Properties predicted by machine learning for possibly hypothetical materials (not calculations)

formula & symmetry & system & theory & remark & result \\
\hline
1L GaTe/Re(0001) interface & - & - & ML-r2SCAN+rVV10 & - & unrelaxed work of separation 1.16 J/m² \\
ErVO$_4$ & I4$_1$/a & 300 K & ML-r2SCAN meta-GGA & - & isotopically pure lattice thermal conductivity 6.8 W/(m K) \\
Al$_3$VO$_8$ & Cmc2$_1$ & - & ML-r2SCAN+U & without LO-TO splitting & highest zone-center phonon frequency 1050 cm⁻¹ \\
interface of β-Al$_{0.75}$In$_{0.5}$Ga$_{0.75}$O$_3$ with β-Ga$_{0.5}$Al$_{1.5}$O$_3$ grown on β-Al$_{0.5}$Ga$_{1.5}$O$_3$($\bar{2}$01) & - & - & an ML model of a dielectric-dependent hybrid + spin-orbit coupling & this method failed a lab check & hole barrier from the first layer into the second 0.75 eV \\
ordered Rb$_{0.75}$Na$_{0.25}$O$_2$ & I$\bar{4}$2m & oxygen vacancy diffusion, ion charge: 2, path: the easiest & ML-r2SCAN on a learned potential's paths & - & migration barrier 0.72 eV \\
β-TlB$_3$O$_5$ & - & tin substitutional on oxygen & an ML model of the study of a defect (r2SCAN, against HSE06's band edges) & further charges may be stable & defect's formation energy in mid-gap, under the growth that favours it 4.10 eV \\
EuB6 & Pm-3m & (221) surface & ML-r2SCAN meta-GGA & - & work function 4.04 eV \\
gold containing dissolved thallium at 650 kelvin & - & - & ML-r2SCAN meta-GGA & - & free energy of segregation to grain boundaries -0.38 eV \\